# Properties predicted by machine learning (not simulated directly)

Compound  Symmetry  System  Theory  Remark  Result
Au2Sr6NS  P4/m  -  ML-r²SCAN  -  shear modulus 19.1 GPa
K2Li2SiO4  P-1  -  ML-r²SCAN  -  hole mass 7.1 m_e
(SiO2)0.539(SrO)0.337(Y2O3)0.124 glass  -  -  an ML model of a learned potential  -  density 3.72 g/cm³
SrBa2Te3O9  P2_1  -  ML-DD-RSH-CAM with spin-orbit coupling  -  predicted band gap 5.88 eV
AuBiP2S6  R3  Au_S  ML-r2SCAN+rVV10 with HSE06 band edges  further charges may be stable  transition level above valence band (0/-1) 1.23 eV
MgCu2 on Ge(111)  -  -  ML-r2SCAN with HSE06 band edges  this method failed a lab check  electron barrier 0.52 eV
CdIn2SeS3  Fd-3m  at 300 K  ML-r2SCAN+rVV10  -  isotopically pure lattice thermal conductivity 4.5 W/(m K)
amorphous P52Fe35Y13  -  -  ML-r²SCAN  a learned potential made the glass; the modulus is about 15% above a fully relaxed glass's  Young's modulus 121 GPa
Ta2SnMgO8  C2/c  -  ML-HSE06  without LO-TO splitting  highest zone-center phonon frequency 867 cm-1
(Al2O3)0.398(TiO2)0.438(B2O3)0.164 glass  -  -  ML-r2SCAN+rVV10  a learned potential made the glass  density 3.17 g/cm³
InRbSiS4  Pnma  -  ML-r2SCAN+rVV10  -  hole mass 1.79 m_e
Cs2SiTeSeS (001)  C2/m  -  ML-r2SCAN+rVV10  -  ionization energy 4.48 eV
monolayer Bi2Te3 on 1T-TaS2  -  -  ML-r2SCAN+rVV10  -  unrelaxed work of separation 0.28 J/m²
TiAl2 on AlAs(110)  -  -  ML-r²SCAN  -  interface energy 1.18 J/m²
NaLiRh2Si4O12  C2  -  ML-r²SCAN  -  mean lattice thermal conductivity with one isotope of each element at 300 K by the Boltzmann equation in r2SCAN 6.4 W/(m K)
Co12La4SbO32H4P7  P1  -  ML-r2SCAN+U  -  bulk modulus 92 GPa